These calculated values have been blurred a little, so none is exact

With approximate HSE06, we obtain for an interstitial Si atom paired with the P_Si substitutional defect at nearest-neighbour distance in diamond cubic Si (Fd-3m) (remark: P_Si–Si_i(+1) has rearranged away from the named sites) a binding energy when E_F lies at the valence band's top of -0.96 eV.
Calculations on interstitial H next to interstitial H in BN (F-43m) with approximate HSE06 yield a neutral binding energy of 3.07 eV.
Calculations on the nearest-neighbour configuration of La at a site normally held by Hf and the La-on-Hf substitution in monoclinic HfO2 with approximate HSE06 (remark: the host may rearrange around La_Hf–La_Hf(0)) yield a complex binding energy for total charge 0 of 0.74 eV.
With approximate HSE06, we obtain for substitutional Hf on the Zr sublattice paired with interstitial F in monoclinic ZrO2 (remark: Hf_Zr–F_i(+1) can rearrange into a lower defect; Hf_Zr–F_i can rearrange into a lower defect; F_i(+1) can rearrange into a lower defect; F_i can rearrange into a lower defect) a binding energy (positive if they attract) (Fermi level at the host's own trapped hole's level) of -0.04 eV.
Calculations on a single Ge atom replacing Si and Ti at a site normally held by Si on neighbouring sites in β-Si3N4 (P63/m) with approximate HSE06 (remark: Ge_Si–Ti_Si(-3) has rearranged away from the named sites; some electrons of Ge_Si–Ti_Si(-3) may be the host's own) yield a binding energy (attraction positive) for Ge_Si(-2) + Ti_Si(-1) → Ge_Si–Ti_Si(-3) of -0.81 eV.
Calculations on the Fe_Ga-V_Ga pair in wurtzite GaN (P63mc) with approximate HSE06 yield a binding energy of the -2 complex of 0.14 eV.
With approximate HSE06, we obtain for the Be_Ga-Sn_Ga complex in zinc-blende GaAs a binding energy (Fermi level at the conduction band's bottom) of 0.91 eV.
Calculations on O on the N site beside O on the N site in wurtzite AlN (P63mc) with approximate HSE06 yield a binding energy at E_F = the conduction band's bottom of 0.65 eV.